Estimated by a model fitted to DFT

Task: estimate the estimated r2SCAN+rVV10 result for Lu2Sn2O7(110) on top of Sr3BiN(110).
Answer: interfacial work of separation 1.63 J m-2

Q: What does estimated r2SCAN+rVV10 give for monoclinic Ga2O3(100) on top of ZnCl2(010)?
A: The interfacial work of separation is 0.62 J m-2.

Q: What does estimated r2SCAN+rVV10 give for W(110) on top of V2C(110) (ζ-Fe2N type) (remark: this method has passed no lab check, and failed one on pairs that react)?
A: The interfacial work of separation is 4.79 J m-2.

Task: estimate the estimated r2SCAN+rVV10 result for Ni3Si(100) on top of Ti(10-11).
Answer: interfacial work of separation 5.4 J m-2

Task: estimate the estimated r2SCAN+rVV10 result for ZnTe(111)A on top of Al5C3N(0001).
Answer: interfacial work of separation 0.41 J m-2

Q: What does estimated r2SCAN+rVV10 give for I41/amd HfSiO4(100) on P63cm GdInO3(10-10)?
A: The interfacial work of separation is 2.05 J m-2.

Task: estimate the estimated r2SCAN+rVV10 result for Ho(10-10) on top of IrGe(101).
Answer: interfacial work of separation 3.87 J m-2

Q: What does estimated r2SCAN+rVV10 give for TaB(001) on top of CuAl2(110)?
A: The interfacial work of separation is 4.21 J m-2.

Q: What does estimated r2SCAN+rVV10 give for Sb2Se3(100) on top of AlInN2(100) [wurtzite (11-20)]?
A: The interfacial work of separation is 0.65 J m-2.

Task: estimate the estimated r2SCAN+rVV10 result for P4/mmm TiAlN2(001) [rock salt (100)] on P-6m2 NbN(10-12).
Answer: interfacial work of separation 3.74 J m-2

Task: estimate the estimated r2SCAN+rVV10 result for LaH2(111) on top of NdAlO3(0001) (remark: this method failed a lab check: work of separation).
Answer: interfacial work of separation 1.21 J m-2

Task: estimate the estimated r2SCAN+rVV10 result for P4/mmm CuAu(110) on R-3m Bi(01-12).
Answer: interfacial work of separation 1.57 J m-2

Task: estimate the estimated r2SCAN+rVV10 result for Ta(111) on top of TaB2(0001).
Answer: interfacial work of separation 5.82 J m-2

Task: estimate the estimated r2SCAN+rVV10 result for P-6m2 MoP(10-11) on P63/mmc MnTe(10-12) (remark: this method failed a lab check: work of separation).
Answer: interfacial work of separation 1.85 J m-2

Task: estimate the estimated r2SCAN+rVV10 result for MgCl2(0001) on top of Rb2SnCl6(111).
Answer: interfacial work of separation 0.22 J m-2

Q: What does estimated r2SCAN+rVV10 give for Cu3Sn(001) on top of Hf(0001)?
A: The interfacial work of separation is 3.38 J m-2.

Task: estimate the estimated r2SCAN+rVV10 result for AuSn(10-10) on top of BaCu2Se2(100) (remark: this method failed a lab check: work of separation).
Answer: interfacial work of separation 1.28 J m-2

Task: estimate the estimated r2SCAN+rVV10 result for cubic La(100) on top of HfW2(110).
Answer: interfacial work of separation 3.33 J m-2

Q: What does estimated r2SCAN+rVV10 give for Ta5Ge3(110) on top of Ta2N(10-10)?
A: The interfacial work of separation is 4.66 J m-2.

Q: What does estimated r2SCAN+rVV10 give for Ti3InN(111) on top of MgTiO3(0001) (remark: this method failed a lab check: work of separation)?
A: The interfacial work of separation is 1.99 J m-2.

Q: What does estimated r2SCAN+rVV10 give for Pnma PtSi(100) on R-3m Ti8C5(01-15)?
A: The interfacial work of separation is 3.25 J m-2.

Q: What does estimated r2SCAN+rVV10 give for Immm V3B4(001) on R-3m LaCuO2(01-12) (remark: this method failed a lab check: work of separation)?
A: The interfacial work of separation is 2.39 J m-2.

Task: estimate the estimated r2SCAN+rVV10 result for Ag2ZnSiS4(010) on top of CuInS2(101).
Answer: interfacial work of separation 0.62 J m-2

Q: What does estimated r2SCAN+rVV10 give for Pm-3m TiIr3(110) on P42/nmc Nb4O5(100)?
A: The interfacial work of separation is 4.6 J m-2.